Within an ML model of the study of adsorption in HSE06+D4 (starting from r²SCAN's structures), the (001) surface of Na2Np2O7 [P21/c] is found to have a H adsorption energy (HSE06+D4) of -0.93 eV.

Within ML-RPBE, a (102) slab of PdPt2Au [P2/m] is found to have an E_ads of CO (RPBE) of -1.58 eV.

Within ML-r²SCAN, a (010) slab of Ag3Cu5O4 [C2/m] is found to have an energy of sulfur adsorption with the regularized-restored SCAN (r²SCAN) functional of -0.31 eV.

Within ML-r²SCAN, a (100) slab of SrPdBi [Pnma] is found to have a ΔE_ads(OH) at the r²SCAN level of -1.53 eV.